Surrogate-model predictions (not first-principles results)

Q: What does ML-DFT (r2SCAN) give for YTi4AgSb2 (P-6m2)?
A: The interband imaginary permittivity ε″ at 1.5 eV is 23.

Q: What does ML-DFT (r2SCAN) give for Ta4ZnSi12 (P2/m)?
A: The density of states at the Fermi level is 0.25 per eV per atom.

Task: estimate the ML-DFT (r2SCAN) result for Ga2Nb3ScC2 (P3m1).
Answer: C11 299 GPa

Q: What does ML-DFT (r2SCAN) give for Rh3Ag2 (C2/m)?
A: The volume-normalised absorption cross-section of a small spherical particle in water over 400–700 nm is 12 μm²/μm³.